non-crystalline 88.7Ta2O5·11.3TiO2; ML-r2SCAN+rVV10 (remark: a learned potential made the glass); density 7.3 g/cm³
non-crystalline Co42Al15Si12B31; ML-DFT-r2SCAN (remark: a learned potential made the glass); density 6.2 g/cm³
non-crystalline 84.9Ga2O3·11.3WO3·3.8Ta2O5; ML-r2SCAN+rVV10 (remark: a learned potential made the glass); density 5.5 g/cm³
non-crystalline 62.1TiO2·22.8Nb2O5·15.2Ta2O5; ML-r2SCAN+rVV10 (remark: a learned potential made the glass); density 5.0 g/cm³